# Approximate values from a learned model for possibly hypothetical materials

With ML-r2SCAN, quasi-harmonic to first order, we obtain for Ta3BC2 [Cmcm, No. 63] a r²SCAN orientation-averaged coefficient of linear thermal expansion at 300 K of 5 ppm/°C.
With ML-r2SCAN with HSE06's shift, we obtain for amorphous YSe (atomic ratio Y:Se = 16:84) (remark: a learned potential made the glass; this method failed a lab check) a predicted optical band gap (Tauc) of 1.5 eV.
Calculations on the amorphous HfO2/SnCu interface with ML-r2SCAN (remark: a learned potential made the glass) yield a work of separation W_sep without relaxation of 0.4 J/m2.
With ML-r2SCAN on a learned potential's paths, we obtain for C vacancy migration in Ti3IrC4 [P1, No. 1] (path: the easiest) a migration barrier Em of 2.7 eV.